# Neural-network predictions

formula; symmetry; system; method; remark; result
RuPt2Ga7; P4/mnc, #128; -; ML-DFT-r2SCAN; -; predicted VBM–CBM gap 0.0 eV
ZrO2; P21/c, #14; carbon atom occupying an oxygen lattice site; ML-DFT-HSE06; further charges may be stable; ε(0/−1) − E_v 3.2 eV
a-Ti0.49Se0.4S0.11; -; -; ML-r²SCAN with HSE06's shift; "a learned potential made the glass; this method failed a lab check"; predicted optical band gap E_g from the Tauc plot 2.4 eV
AgTaO3/KSb0.25Nb0.75O3 heterojunction, pseudomorphic on CaZrO3(001); -; -; an ML model of a dielectric-dependent hybrid with spin–orbit coupling; this method failed a lab check; conduction-band edge of KNb0.75Sb0.25O3 above that of AgTaO3 -0.7 eV
SrLi8CuSb4; R-3m, #166; -; ML-DFT-r2SCAN; -; shear elastic modulus 25 GPa
Mo (110) on top of HfSiO4 (101); -; -; ML-r²SCAN+rVV10; this method failed a lab check; interfacial work of separation 1.7 J/m^2
Ti3Ta13Hg4; Pmm2, #25; -; ML-DFT-PBEsol; -; shear elastic modulus 48 GPa
RbHgICl2; P21/m; -; ML-r²SCAN+rVV10; -; hole mass 2.0 m_e
Cs8K8W7O29; P-1, #2; -; ML-DFT-r2SCAN; without LO-TO splitting; top zone-centre optical mode 933 cm-1
Cs3LaBr6; C2/c; -; ML-r²SCAN+rVV10; without LO-TO splitting; top zone-centre optical mode 169 cm-1
Cu2MgO2; I41/amd; Cu vacancy; ML-DFT-HSE06; further charges may be stable; ε(0/−1) − E_v 0.2 eV
BaCu2Se2 (100) grown on YF3 (101); -; -; ML-r²SCAN+rVV10; this method failed a lab check; interfacial work of separation 0.6 J/m^2
Ba3Al2F12; Pnnm, #58; oxygen atom occupying a fluorine lattice site; ML-r²SCAN with HSE06 band edges; further charges may be stable; ε(+1/0) − E_v 1.4 eV
Ga2S3; C2/m; (20-1) surface; ML-DFT-r2SCAN; -; VBM depth below vacuum 6.5 eV
WTa3; Cmmm, #65; -; ML-DFT-r2SCAN; -; shear elastic modulus 73 GPa
LiBe4P3; I-4m2, #119; beryllium antisite on the lithium site; ML-DD-RSH-CAM; further charges may be stable; ε(0/−1) − E_v 1.7 eV
a-Se0.41Sn0.38S0.21; -; -; ML-r²SCAN+rVV10; a learned potential made the glass; Young's modulus 25 GPa
Sb2MgS4; C2/m, #12; (10-3) face; ML-r²SCAN+rVV10; -; surface energy 0.3 J/m^2
Bi3AlSe6; R3m, #160; -; ML-HSE06 with spin–orbit coupling; -; electron effective mass 0.22 m_e
Pb (001) on top of TaB (111); -; -; ML-r²SCAN+rVV10; this method failed a lab check; interfacial work of separation 1.7 J/m^2
AlSb; P4/nmm, #129; (111) face; ML-r²SCAN+rVV10; -; surface energy 0.4 J/m^2
CaSe (100) grown on ZnSe2 (100); -; -; ML-r²SCAN+rVV10; this method failed a lab check; interfacial work of separation 0.4 J/m^2
monolayer PtSe2 on IrO2(110); -; -; ML-r²SCAN+rVV10 with HSE06 band edges; this method failed a lab check; n-type Schottky barrier 1.1 eV
SnSiF6; C2/c, #15; (112) face, from the bulk band edges; ML-DFT-r2SCAN; -; VBM depth below vacuum 8.6 eV